- crystalline Zr3Mo on amorphous HfSiO4 with 7 O/nm² between them: ML-r²SCAN (remark: a learned potential made the glass) W_sep (unrelaxed) 2.1 J/m2